Note: every value here is a machine-learned estimate of the named method's result; none was calculated or measured. Some random noise has been added.

For As on N's site next to Zn on Si's site in beta-Si3N4 (P63/m), we find the ML-predicted HSE06 binding energy (positive if they attract) (between neutral defects) to be 2.9 eV.
System: the CoAl (110)/TaN (11-20) (ε-TaN structure) boundary decorated with 7.7 atoms/nm² of H (remark: this method has passed no lab check, and failed one on pairs that react); functional: ML-predicted r2SCAN+rVV10; relaxed work of adhesion: 1.3 J m⁻².
Within the ML-predicted HSE06 approximation, the binding energy (neutral pair from neutral constituents, positive if bound) for the Ga–P complex (Ga_Zr–P_O) in zircon (ZrSiO4) takes the value 3.19 eV.
For reference, the ML-predicted r2SCAN separation energy per unit area (after relaxation, impurity kept on the side that minimizes the energy) for an overlayer of Bi (0001) on YB6 (111) (calcium hexaboride structure) with a sheet density of 7.8e14 B atoms per cm² at the buried interface (remark: not checked against measurements) is about 0.3 J m⁻².
Using ML-predicted HSE06, we find that the association energy (neutral pair from neutral constituents, energy cost of separating the pair) for a manganese–carbon defect pair (Mnᵢ–Cᵢ) in cubic CaF₂ is about 6.9 eV.
This section concerns a film of Pd (111) on TiN (110) (rock salt structure) with Si at an areal density of 12.4 nm^-2 at the interface (remark: this method has passed no lab check, and failed one on pairs that react), whose work of separation after relaxation in ML-predicted r2SCAN+rVV10 is about 3.5 J m⁻².
For the dopant segregation energy (positive if the dopant prefers the semiconductor interior to every interface site) of a single H interstitial at the interface of ScGe on Ge (111) (remark: an idealized interface), ML-predicted r2SCAN yields about -1.22 eV.
The ML-predicted HSE06 result for the stepwise interstitial binding energy of a vacant site bordered by two As in substitutional positions in diamond-cubic Ge (Fd-3m) with F at an interstitial site attached (remark: all defects neutral) is 1.71 eV.
The ML-predicted HSE06 functional places the binding energy (separated minus paired, all defects neutral) for an extra Al atom on the monolayer immediately neighbouring the Ag_Te substitutional defect in MoTe2 monolayer at 1.64 eV.
We consider the TiAl (101)/IrO2 (100) (rutile structure) interface with 12.7 H atoms per square nanometre (remark: this method has passed no lab check, and failed one on pairs that react), for which the ML-predicted r2SCAN+rVV10 impurity-modified work of separation is about 4.4 J m⁻².
The ML-predicted HSE06 number for the E_b for neutral defects (positive = bound) of a pair made of a nickel substitutional on germanium and an aluminum substitutional on silicon (NiGe–AlSi) in zinc blende Si0.5Ge0.5 (ordered alloy phase) is 0.5 eV.
As for the In (101)/SiC (11-20) (4H structure) boundary decorated with B at an areal density of 10.3 nm^-2 (remark: this method failed its lab check), the film-substrate work of separation (including relaxation, with the impurity remaining on the surface where it is more stable) with ML-predicted r2SCAN+rVV10 comes out at about 1.5 J m⁻².
The table lists the ML-predicted r2SCAN segregation energy (negative when the best interface site is more stable than a site inside the semiconductor) for Sb on a host lattice site in the interfacial region of Ir/Si (001) (remark: an idealized interface) as about -1.3 eV.
